Estimates for ideal, clean interfaces

ML-estimated r2SCAN+rVV10 gives the SrO-terminated SrTiO3(001)/CoAl(110) interface (remark: this method failed a lab check: a work of adhesion's change between two substrates) a work of separation of 0.84 J/m².
ML-estimated r2SCAN+rVV10 predicts that MnAs(10-10) on FeB(110) has a work of separation of 2.14 J/m².
ML-estimated r2SCAN+rVV10 gives F-43m BeS(111)B on P63/mmc MoSe2(0001) a work of separation of 0.46 J/m².
ML-estimated r2SCAN+rVV10 predicts that TaSi2(10-10) on ZrIr3(110) has a work of separation of 5.72 J/m².
ML-estimated r2SCAN+rVV10 predicts that ZrSiO4(110) on MgTa2O6(100) has a work of separation of 2.43 J/m².
ML-estimated r2SCAN+rVV10 gives I4/mcm TiSb2(101) on P-62m Pd2Si(10-10) a work of separation of 2.22 J/m².
ML-estimated r2SCAN+rVV10 gives P-3m1 La2O2S(0001) on R-3m RbNdO2(0001) a work of separation of 0.29 J/m².
ML-estimated r2SCAN+rVV10 gives CoB(210) on Li3Sb(110) (remark: this method failed a lab check: work of separation) a work of separation of 1.86 J/m².